Neural-network predictions for known or invented materials

Calculations on Y3Rh7Ga2 [R-3m] with ML-r²SCAN yield a reflectance (550 nm) of 63 %. With ML-r2SCAN with HSE06 band edges, we obtain for a Sr monovacancy in barium strontium calcium fluoride Ba$_{2}$SrCaF$_{8}$ [I4/mmm, no. 139] (Δμ at the growth limit of lowest defect ΔH$_{f}$) (remark: further charges may be stable) a formation energy with Fermi level at valence band top (charge -1) of 5.4 eV. Calculations on Mo4SnSiN2 [P-6m2] with ML-r²SCAN yield a reflectance (450 nm) of 52 %. With ML-r²SCAN, we obtain for Sc$_{6}$Ta$_{4}$Nb$_{6}$Ru$_{3}$W$_{3}$ [P2$_{1}$/m, no. 11] an elastic constant (C12) of 118 GPa.